crystal, method, unrelaxed work of separation W_sep [J/m2]
AuIn2(111)/h-BN monolayer contact, ML-r2SCAN+rVV10, 0.28
Sc(0001)/Sb2Te3 monolayer contact, ML-r2SCAN+rVV10, 4.09
Ni(100)/WSe2 monolayer contact, ML-r2SCAN+rVV10, 1.25
monolayer PtSe2 on ZrSiTe, ML-r2SCAN+rVV10, 0.27
VTe2/BiOBr monolayer contact, ML-r2SCAN+rVV10, 0.23
Ni(111)/SnSe monolayer contact, ML-r2SCAN+rVV10, 1.70
VTe2/PdSe2 monolayer contact, ML-r2SCAN+rVV10, 0.27
monolayer MoTe2 on Ta(111), ML-r2SCAN+rVV10, 1.62